# A fitted model's guesses for known or invented materials (not first-principles results)

crystal; symmetry; system; method; remark; result
Zn0.9375Cd0.0625S0.125Te0.875/Si1−xGex (x = 0.3125) heterojunction, strained to GaAs (110); -; -; ML-HSE06 + spin-orbit coupling; this method failed a lab check; band offset CBM(Si0.6875Ge0.3125) − CBM(Zn0.9375Cd0.0625S0.125Te0.875) -0.5 eV
WN(0001) [P-6m2]/CuGaSe2(110) [I-42d]; -; -; ML-r²SCAN+rVV10 with HSE06 band edges; this method failed a lab check; barrier height ΦBn 0.1 eV
amorphous Si57Fe28Ca15 oxide; -; -; ML-r²SCAN with HSE06's shift; "a learned potential made the glass; this method failed a lab check"; estimated Tauc-plot optical bandgap 4.7 eV
Bi2O3; P-421c; (101) surface; ML-r2SCAN; -; ionisation energy 5.2 eV
rhombohedral Ag3Sb4S8; R-3m; -; ML-r²SCAN+rVV10; -; rigidity modulus 19 GPa
orthorhombic titanium disilicide; Cmcm; Si_Ti + Ti_Si antisite pair, charge: 0; ML-r2SCAN; -; swap energy ΔE_swap for two nearby atoms 3.8 eV
tetragonal ordered Hg0.25Zn0.75Te; I-42m; interstitial H (H(i)); an ML model of the study of a defect (r²SCAN, against HSE06's band edges); further charges may be stable; defect formation energy at mid-gap under the most favorable growth conditions 2.0 eV
orthorhombic Cu2AgFrBr4; I222; -; ML-r²SCAN+rVV10; -; average electron effective mass 0.5 m0
La5Al3O; P63/mcm; -; ML-r2SCAN; -; plasma energy ħω_p 2.0 eV
monoclinic NaGe3As3; C2/m; -; ML-r²SCAN+rVV10; -; estimated VBM–CBM gap 0.9 eV
hexagonal SnPb3; P6_3/mmc; -; ML-r²SCAN+rVV10; -; compression modulus 47 GPa
ZrTi5C6; C2/m; (010) surface; ML-RPBE; -; RPBE adsorption energy of N -0.9 eV